These calculated values have been blurred a little, so none is exact

GaAs (space group F-43m), Zn migration by the interstitial mechanism, zinc-blende, charge +2 by approximate HSE06 → rate-limiting migration barrier (in all three dimensions) 0.25 eV
SiC (space group F-43m), Zr interstitial [+2], 3C by approximate r2SCAN (remark: If the spin changes on the way, to 2 unpaired electrons, the barrier in r2SCAN could be as low as 1.84 eV) → activation energy for migration (in all three dimensions) 1.89 eV
BN (space group F-43m), F atom at an interstitial site carrying total charge -1, zinc-blende by approximate r2SCAN (remark: r2SCAN's barrier changed by -0.42 eV from the smaller supercell to the larger, so it may not be converged in the cell's size) → migration barrier (in all three dimensions) 1.01 eV
HfO2 (space group P21/c), K migration by the interstitial mechanism, monoclinic, charge +1 by approximate r2SCAN → migration barrier (along [0 1 0]) 2.48 eV
Al2O3 (space group C2/m, No. 12), vanadium interstitial migration, θ-phase, q=+2, unpaired electrons: 3 by approximate r2SCAN (remark: r2SCAN's barrier changed by +0.36 eV from the smaller supercell to the larger, so it may not be converged in the cell's size; By the program's test, r2SCAN's top is a crossing of two electronic states, and not a smooth saddle) → migration barrier along [0 1 0] 0.09 eV
CdTe (space group F-43m), As_Te-V_Te pair in charge state +1, zinc-blende by approximate HSE06 → migration barrier (in all three dimensions) 1.66 eV
Si2N2O (space group Cmc21), N-site C with an adjacent N vacancy in charge state 0, orthorhombic by approximate HSE06 → migration barrier (along [0 0 1]) 5.7 eV
β-Si3N4, Ta interstitial, q = +2, unpaired electrons: 3 by approximate r2SCAN → migration barrier (along [0 0 1]) 1.81 eV
In2O3, diffusing Sb interstitials with charge +3, bixbyite by approximate HSE06 (remark: In r2SCAN a form with the displaced host atom further from the guest, or the host further rearranged, lies up to 0.4 eV below the lowest compact form) → diffusion barrier (in all three dimensions) 1.18 eV
BAs (space group F-43m), Mn migration by the interstitial mechanism, zinc-blende, charge +1, unpaired electrons: 4 by approximate r2SCAN → migration energy (in all three dimensions) 1.6 eV
GeO2, mobile interstitial Ti, q = +2, rutile by approximate r2SCAN (remark: At the highest saddle the closed shell isn't the lowest electronic state) → energy barrier for diffusion (excluding formation) (along [0 0 1]) 1.77 eV
ZrSiO4 (space group I41/amd), interstitial Hf atom with charge +4, zircon-type by approximate r2SCAN → kinetic barrier to long-range diffusion (along [0 0 1]) 1.51 eV
rock-salt MgO, interstitially diffusing Pd [0] by approximate r2SCAN → rate-limiting migration barrier (in all three dimensions) 0.09 eV
WSe2, Al_int in charge state +1, bulk 2H by approximate r2SCAN → long-range migration barrier (within the (0 0 1) plane) 0.94 eV
AlN, interstitially diffusing Ge with charge +4, wurtzite by approximate r2SCAN (remark: In r2SCAN a form with the displaced host atom further from the guest, or the host further rearranged, lies up to 0.5 eV below the lowest compact form) → hopping barrier for long-range diffusion (within the (0 0 1) plane) 2.32 eV
orthorhombic NiSi, Mg on Ni moving with a neighbouring V_Ni by approximate r2SCAN (remark: 2 of the search's elastic bands or relaxations gave no result, which could hide a lower path) → migration barrier (along [0 1 0]) 2.77 eV